crystalline NbTiC2 on amorphous SiO2; ML-DFT (r2SCAN) (remark: a learned potential made the glass; this method failed a lab check); effective work function of the metal on the dielectric 4.04 eV
crystalline CuRh on top of a-HfO2; ML-DFT (r2SCAN) (remark: a learned potential made the glass; this method failed a lab check); effective work function of the metal on the dielectric 4.80 eV
AuNb on top of a-HfO2; ML-DFT (r2SCAN) (remark: a learned potential made the glass; this method failed a lab check); effective work function of the metal on the dielectric 4.17 eV
crystalline Ti3ZrN4 on amorphous ZrO2 with 2 O/nm² between them; ML-DFT (r2SCAN) (remark: a learned potential made the glass; this method failed a lab check); effective work function of the metal on the dielectric 3.92 eV
crystalline Mo3NbN4 on top of a-ZrO2; ML-DFT (r2SCAN) (remark: a learned potential made the glass; this method failed a lab check); effective work function of the metal on the dielectric 3.78 eV
BeLa on top of a-HfO2; ML-DFT (r2SCAN) (remark: a learned potential made the glass; this method failed a lab check); effective work function of the metal on the dielectric 3.29 eV
AuZn on amorphous Al2O3 with 4.5 O/nm² between them; ML-DFT (r2SCAN) (remark: a learned potential made the glass; this method failed a lab check); effective work function of the metal on the dielectric 5.26 eV
crystalline Cu3Si on top of a-HfO2; ML-DFT (r2SCAN) (remark: a learned potential made the glass; this method failed a lab check); effective work function of the metal on the dielectric 4.24 eV
crystalline Ta3NbN4 on top of a-Al2O3; ML-DFT (r2SCAN) (remark: a learned potential made the glass; this method failed a lab check); effective work function of the metal on the dielectric 4.99 eV
Mo3Y on top of a-HfSiO4; ML-DFT (r2SCAN) (remark: a learned potential made the glass; this method failed a lab check); effective work function of the metal on the dielectric 3.74 eV
Pd3Y on top of a-ZrO2; ML-DFT (r2SCAN) (remark: a learned potential made the glass; this method failed a lab check); effective work function of the metal on the dielectric 4.17 eV
crystalline MoVN2 on top of a-SiO2; ML-DFT (r2SCAN) (remark: a learned potential made the glass; this method failed a lab check); effective work function of the metal on the dielectric 3.84 eV
crystalline AlV on top of a-ZrO2, interfacial oxygen 2 nm⁻²; ML-DFT (r2SCAN) (remark: a learned potential made the glass; this method failed a lab check); effective work function of the metal on the dielectric 3.78 eV
largely disordered PdY on top of a-ZrO2; ML-DFT (r2SCAN) (remark: a learned potential made the glass; this method failed a lab check); effective work function of the metal on the dielectric 3.51 eV
Fe3Ni on amorphous ZrO2; ML-DFT (r2SCAN) (remark: a learned potential made the glass; this method failed a lab check); effective work function of the metal on the dielectric 4.29 eV
AuTi on amorphous HfSiO4; ML-DFT (r2SCAN) (remark: a learned potential made the glass; this method failed a lab check); effective work function of the metal on the dielectric 4.12 eV
La3Mg on top of a-Al2O3, interfacial oxygen 4.5 nm⁻²; ML-DFT (r2SCAN) (remark: a learned potential made the glass; this method failed a lab check); effective work function of the metal on the dielectric 3.21 eV
MgY on amorphous ZrO2; ML-DFT (r2SCAN) (remark: a learned potential made the glass; this method failed a lab check); effective work function of the metal on the dielectric 3.54 eV
crystalline Ti3WN4 on amorphous HfO2; ML-DFT (r2SCAN) (remark: a learned potential made the glass; this method failed a lab check); effective work function of the metal on the dielectric 3.70 eV
crystalline NbTaN2 on top of a-HfO2; ML-DFT (r2SCAN) (remark: a learned potential made the glass; this method failed a lab check); effective work function of the metal on the dielectric 4.49 eV
Sb3Pt on top of a-ZrO2, interfacial oxygen 7 nm⁻²; ML-DFT (r2SCAN) (remark: a learned potential made the glass; this method failed a lab check); effective work function of the metal on the dielectric 5.22 eV
AuSb on top of a-Al2O3; ML-DFT (r2SCAN) (remark: a learned potential made the glass; this method failed a lab check); effective work function of the metal on the dielectric 4.58 eV
Ta3Ge on top of a-Al2O3; ML-DFT (r2SCAN) (remark: a learned potential made the glass; this method failed a lab check); effective work function of the metal on the dielectric 4.06 eV
crystalline Nb3HfN4 on top of a-HfO2; ML-DFT (r2SCAN) (remark: a learned potential made the glass; this method failed a lab check); effective work function of the metal on the dielectric 3.73 eV